Surrogate-model predictions

Within ML-predicted HSE06 hybrid DFT, S on C's site next to Zn on C's site in 4H-SiC [P63mc] is found to have a binding energy of the complex for S_C•• + Zn_C× → (S_C–Zn_C)•• (energy cost of separating the pair) of 0.47 eV.
The Si_Al–Mg_La pair in rhombohedral LaAlO₃ was studied in ML-HSE06 hybrid DFT, where its binding energy of the complex for Mg_La× + Si_Al• → (Mg_La–Si_Al)• (energy cost of separating the pair) equals 0.09 eV.
The Fᵢ–C_O pair in cuprite Cu₂O was studied in ML-HSE06 hybrid DFT (remark: shallow levels aren't counted), where its (0/1-) defect level above the top of the valence band equals 0.95 eV.
Ru migration by the interstitial mechanism in BN [F-43m] (zinc-blende, charge +2) was studied in estimated r2SCAN meta-GGA, where its migration barrier equals 2.83 eV.
The Ta_Hf–Cd_Hf pair in ordered Hf₀.₅Zr₀.₅O₂ [#7] (atomically ordered alloy) was studied in estimated HSE06 hybrid DFT, where its binding energy of the complex for Cd_Hf′′ + Ta_Hf′ → (Cd_Hf–Ta_Hf)′′′ (energy cost of separating the pair) equals -0.12 eV.
The Niᵢ–C_Ga pair in wurtzite GaN was studied in surrogate HSE06 hybrid DFT, where its binding energy of the complex for p-type limit, E_F = E_v (energy cost of separating the pair) equals 0.15 eV.
Within ML-predicted HSE06 hybrid DFT, the Ge_In–Be_In pair in zincblende InP [#216] is found to have a binding energy of the complex for Be_In′ + Ge_In• → (Be_In–Ge_In)× (energy cost of separating the pair) of 0.23 eV.
Within ML-HSE06 hybrid DFT, migration of the Sb interstitial in diamond-cubic Si [#227] (3+ charge state) is found to have a migration barrier of 1.5 eV.